Q: What does ML-r2SCAN give for Ba3In8Rh4S24 [Pmmn, #59]?
A: The electronic contribution to the dielectric constant is 8.1.